Estimates, from a fitted model

# ML-estimated Debye temperature θ_D [kelvin]; ML-estimated shear modulus [GPa]
Ag₂HgBr₄ (silver tetrabromomercurate), 92.3 5.3
FeAs3, 407 91
Ca₂TiO₄, 612 81
Al5LaMg, 428 44.2
In20SbMo4, 188 32.0
LaZr₂Co₂C, 302 48.2
YPt₂C, 283 63
Li₀.₈₈Nb₃O₀.₄N₃.₆, 483 129
Fe₂.₆₄Mn₀.₂O₄, 554 69
AgNaS, 255 19.8
Ba₂MnIrO₆, 326 49.3
BaNi₂Al₉ [P6/mmm], 433 49.7
Ti3Be2, 542 67
KGa₂O, 280 22.7
NdMo₄P₁₂, 526 95
AlGeMo, 450 102
VZnGe, 410 71
PrMgNi₁.₂Zn₂.₈, 301 34.1
TaPPt3, 231 72
Fe₅GeB₂, 510 97
Ni₂AsSe₂, 246 27.8
HfGa₄S₂, 279 38.3
Li2GeS3, 335 17.1
RbSrF3, 295 21.8
BiCoSe, 266 50
Mn₈Co₁₇Cr₁₇Cu₈Fe₁₇Ni₃₃ [Fm-3m], 425 79
La₂Ni₂Sn, 220 25.9
Ta₀.₀₉Nb₀.₉₁, 261 38.5
Y₅SiB₂, 331 42.9
Eu₃Ag₂₀As₆ [Fm-3m], 178 24.6
Cu2.92Ag0.08SbSe4 [I-42m], 235 21.9
LaSi0.94Pt1.06 [I41md], 235 37.2